{"formula": "Th2SO3(010) slab", "sg": "P-1", "xc": "ML-r2SCAN+rVV10", "ionization potential (IP) [eV]": 5.74}
{"formula": "YAg3Se3(2-1-13) slab", "sg": "R-3", "xc": "ML-r2SCAN+D4", "ionization potential (IP) [eV]": 5.38}
{"formula": "GaGeO3", "sg": "C2/c", "case": "(11-1) surface", "xc": "ML-r²SCAN", "ionization potential (IP) [eV]": 6.48}
{"formula": "Tl2CaHfTe4", "sg": "I-42m", "case": "(110) surface", "xc": "ML-r2SCAN+rVV10", "ionization potential (IP) [eV]": 4.95}